| Crystal | Method | Remark | ΔEf [eV atom⁻¹] |
|---|---|---|---|
| Ge34Sb41Se25 glass | ML-r2SCAN+rVV10 | a learned potential made the glass | 0.0 |
| amorphous Zn64W15Si13Sn8 oxide | ML-r2SCAN+rVV10 | a learned potential made the glass | -2.0 |
| Ta0.49Sc0.27La0.24O1.99 glass | ML-r2SCAN+rVV10 | a learned potential made the glass | -3.4 |
| non-crystalline B7Co12Fe73Ni8 | ML-r²SCAN | a learned potential made the glass | 0.1 |
| As18Ca18S41Sb23 glass | ML-r2SCAN+rVV10 | a learned potential made the glass | -0.6 |
| amorphous Co39Fe26B31Nb4 | ML-r²SCAN | a learned potential made the glass | 0.0 |
| amorphous Ta78K15P7 oxide | ML-r2SCAN+rVV10 | a learned potential made the glass | -2.9 |
| Al51B10Se39 glass | ML-r2SCAN+rVV10 | a learned potential made the glass | -0.6 |
| B16Fe47Si37 glass | ML-r²SCAN | a learned potential made the glass | 0.0 |
| H30N6Ta64 glass (ρ = 1.968 g/cm³) | ML-r2SCAN+rVV10 | a learned potential made the glass | -0.1 |
| B0.66H0.34 glass (ρ = 2.124 g/cm³) | ML-r2SCAN+rVV10 | a learned potential made the glass | 0.1 |
| amorphous Si71Ba18La11 oxynitride with 14% N | ML-r2SCAN+rVV10 | a learned potential made the glass | -2.9 |
| amorphous Zr79Si11Nb10 oxide | ML-r2SCAN+rVV10 | a learned potential made the glass | -3.5 |
| amorphous As22Zr14Te31S33 | ML-r2SCAN+rVV10 | a learned potential made the glass | -0.3 |
| As42Hf23Te35 glass | ML-r2SCAN+rVV10 | a learned potential made the glass | -0.4 |
| non-crystalline Co54Fe34Si12 | ML-r²SCAN | a learned potential made the glass | 0.0 |
| Si0.79H0.21 glass (ρ = 2.113 g/cm³) | ML-r2SCAN+rVV10 | a learned potential made the glass | 0.2 |
| amorphous Al14As60Te26 | ML-r2SCAN+rVV10 | a learned potential made the glass | -0.1 |
| Si0.82Ca0.1Y0.08O1.86 glass | ML-r2SCAN+rVV10 | a learned potential made the glass | -3.1 |
| amorphous Mo60Ca15Hf14Si11 oxynitride with 5% N | ML-r2SCAN+rVV10 | a learned potential made the glass | -2.6 |
| Si0.61Al0.25Hf0.14OxNy glass (N/(N+O) = 0.45) | ML-r2SCAN+rVV10 | a learned potential made the glass | -2.2 |
| Zr0.49Ta0.45Ti0.06O2.225 glass | ML-r2SCAN+rVV10 | a learned potential made the glass | -3.3 |
| Ti0.5Hf0.45Ge0.05O2 glass | ML-r2SCAN+rVV10 | a learned potential made the glass | -3.4 |
| Bi0.53Al0.47OxNy glass (N/(N+O) = 0.22) | ML-r2SCAN+rVV10 | a learned potential made the glass | -1.9 |